Output of a DFT surrogate for known or invented materials (not simulated directly)

ML-r2SCAN+rVV10 with HSE06 band edges run on single-layer MoS2 on a W(100) electrode (remark: this method failed a lab check) finished: electron barrier = 0.82 eV
ML-r2SCAN+rVV10 with HSE06 band edges run on single-layer PbI2 on a Nb(110) electrode (remark: this method failed a lab check) finished: electron barrier = 1.08 eV
ML-r2SCAN+rVV10 with HSE06 band edges run on monolayer PtS2 on Ru(10-10) (remark: this method failed a lab check) finished: electron barrier = 1.60 eV
ML-r2SCAN+rVV10 with HSE06 band edges run on single-layer SnSe2 on an As(0001) electrode (remark: this method failed a lab check) finished: electron barrier = 0.13 eV
ML-r2SCAN+rVV10 with HSE06 band edges run on monolayer ZrSe2 on PtTe2 (remark: this method failed a lab check) finished: electron barrier = 0.23 eV
ML-r2SCAN+rVV10 with HSE06 band edges run on single-layer Bi2Te3 on a Tl(10-10) electrode (remark: this method failed a lab check) finished: electron barrier = -0.81 eV
ML-r2SCAN+rVV10 with HSE06 band edges run on single-layer SnS on an Al(111) electrode (remark: this method failed a lab check) finished: electron barrier = 0.84 eV
ML-r2SCAN+rVV10 with HSE06 band edges run on single-layer SnO on an Au(111) electrode (remark: this method failed a lab check) finished: electron barrier = 1.49 eV
ML-r2SCAN+rVV10 with HSE06 band edges run on single-layer α-In2Se3 (octahedral In down) on an Os(0001) electrode (remark: this method failed a lab check) finished: electron barrier = -0.21 eV
ML-r2SCAN+rVV10 with HSE06 band edges run on single-layer Bi2Se3 on a Ta(110) electrode (remark: this method failed a lab check) finished: electron barrier = -0.37 eV
ML-r2SCAN+rVV10 with HSE06 band edges run on monolayer Sb2Te3 on Zn(0001) (remark: this method failed a lab check) finished: electron barrier = -0.18 eV
ML-r2SCAN+rVV10 with HSE06 band edges run on monolayer Bi2Te3 on VSe2 (remark: this method failed a lab check) finished: electron barrier = 0.03 eV
ML-r2SCAN+rVV10 with HSE06 band edges run on monolayer WSi2N4 on Ru(10-10) (remark: this method failed a lab check) finished: electron barrier = 0.64 eV
ML-r2SCAN+rVV10 with HSE06 band edges run on single-layer BiOI on a NiAl(110) electrode (remark: this method failed a lab check) finished: electron barrier = -0.17 eV
ML-r2SCAN+rVV10 with HSE06 band edges run on single-layer arsenene on a Pt(111) electrode (remark: this method failed a lab check) finished: electron barrier = 0.91 eV
ML-r2SCAN+rVV10 with HSE06 band edges run on single-layer HfS2 on a PdTe2 electrode (remark: this method failed a lab check) finished: electron barrier = 0.29 eV
ML-r2SCAN+rVV10 with HSE06 band edges run on monolayer Bi2Se3 on TiS2 (remark: this method failed a lab check) finished: electron barrier = 0.35 eV
ML-r2SCAN+rVV10 with HSE06 band edges run on single-layer GeS on a VTe2 electrode (remark: this method failed a lab check) finished: electron barrier = 1.67 eV
ML-r2SCAN+rVV10 with HSE06 band edges run on single-layer SnSe2 on a TiN(110) electrode (remark: this method failed a lab check) finished: electron barrier = 0.12 eV
ML-r2SCAN+rVV10 with HSE06 band edges run on single-layer GeSe on a ZrTe2 electrode (remark: this method failed a lab check) finished: electron barrier = 1.64 eV
ML-r2SCAN+rVV10 with HSE06 band edges run on single-layer MoTe2 on a PdTe2 electrode (remark: this method failed a lab check) finished: electron barrier = 0.84 eV
ML-r2SCAN+rVV10 with HSE06 band edges run on single-layer SnS2 on a Pd(110) electrode (remark: this method failed a lab check) finished: electron barrier = 0.39 eV
ML-r2SCAN+rVV10 with HSE06 band edges run on single-layer α-In2Se3 (tetrahedral In down) on a Ru(10-11) electrode (remark: this method failed a lab check) finished: electron barrier = 0.25 eV
ML-r2SCAN+rVV10 with HSE06 band edges run on monolayer α-In2Se3 (tetrahedral In down) on Cu(100) (remark: this method failed a lab check) finished: electron barrier = 0.21 eV
ML-r2SCAN+rVV10 with HSE06 band edges run on monolayer arsenene on AuIn2(111) (remark: this method failed a lab check) finished: electron barrier = 0.66 eV
ML-r2SCAN+rVV10 with HSE06 band edges run on single-layer BiOCl on a Ru(10-11) electrode (remark: this method failed a lab check) finished: electron barrier = -0.31 eV
ML-r2SCAN+rVV10 with HSE06 band edges run on single-layer SnSe2 on a Nb2CS2 electrode (remark: this method failed a lab check) finished: electron barrier = 0.64 eV
ML-r2SCAN+rVV10 with HSE06 band edges run on single-layer ZrS2 on an Ag(110) electrode (remark: this method failed a lab check) finished: electron barrier = 0.29 eV
ML-r2SCAN+rVV10 with HSE06 band edges run on single-layer ZrS3 on an Au(111) electrode (remark: this method failed a lab check) finished: electron barrier = 0.16 eV
ML-r2SCAN+rVV10 with HSE06 band edges run on single-layer MoSi2N4 on a Fe(100) electrode (remark: this method failed a lab check) finished: electron barrier = -0.09 eV
ML-r2SCAN+rVV10 with HSE06 band edges run on monolayer ZrS3 on NbSe2 (remark: this method failed a lab check) finished: electron barrier = 1.06 eV
ML-r2SCAN+rVV10 with HSE06 band edges run on single-layer MoTe2 on a Mo(111) electrode (remark: this method failed a lab check) finished: electron barrier = 0.63 eV